Surrogate-model predictions

Q: What does surrogate r2SCAN+rVV10 give for a cubic Pt(111)/hexagonal AlB₂(0001) junction?
A: The W_sep is 5.58 J m-2.

Task: estimate the surrogate r2SCAN+rVV10 result for a tetragonal KGa₃(112)/trigonal BaZnO₂(011̄2) junction.
Answer: W_sep 0.86 J m-2